Q: What does ML-r2SCAN+rVV10 give for Ba2AlCu2Si2 in Pmma?
A: The modulus of elasticity in shear is 28 GPa.

Q: What does ML-r²SCAN give for Al4Gd4O11(10-1) surface in Pm (from the bulk band edges)?
A: The ionisation energy is 3.2 eV.

Q: What does ML-r2SCAN+rVV10 give for ML h-BN on an Ag(111) electrode?
A: The unrelaxed W_sep is 0.4 J/m2.

Task: estimate the ML-r2SCAN+U result for CsWH2F8 in P-1.
Answer: K0 13 GPa

Task: estimate the ML-r2SCAN+rVV10 result for amorphous Pb91Ni9 oxide (remark: a learned potential made the glass).
Answer: mass density 8.0 g cm⁻³

Q: What does ML-r2SCAN+rVV10 give for AuLaSe2SrTe in Cmcm?
A: The conduction-band effective mass is 0.7 m_e.

Q: What does ML-r2SCAN with hybrid band edges give for amorphous Si0.9Ho0.1O1.95 on Si (remark: a learned potential made the glass; this method failed a lab check; 4f levels left out)?
A: The conduction band offset (CBO, Si0.9Ho0.1O1.95 relative to Si) is 2.8 eV.

Q: What does ML-r2SCAN+rVV10 give for melt-quenched amorphous Zr–Ti–H (69 at.% Zr, 12 at.% Ti and 19 at.% H, mass density 2.051 g cm⁻³) (remark: a learned potential made the glass)?
A: The energy of formation from the elements is -0.1 eV per atom.

Task: estimate the ML-r²SCAN result for Hg5O14Sc6 in Cmc21.
Answer: estimated band-gap energy 1.6 eV

Q: What does ML-HSE give for O on P's site in BaBeSn2As3P in C222 (remark: further charges may be stable)?
A: The (+1/0) defect level above the top of the valence band is 0.3 eV.

Q: What does an ML model of a dielectric-dependent hybrid+SOC give for the PbTiO3/AgTaO3 heterojunction (substrate: GdScO3(001)) (remark: this method failed a lab check)?
A: The barrier height for holes going from PbTiO3 to AgTaO3 is 0.5 eV.

Task: estimate the ML model of a dielectric-dependent hybrid+SOC result for the BaSnO3/LaAlO3 heterojunction (substrate: SrHfO3(001)) (remark: this method failed a lab check).
Answer: barrier height for electrons going from BaSnO3 to LaAlO3 2.5 eV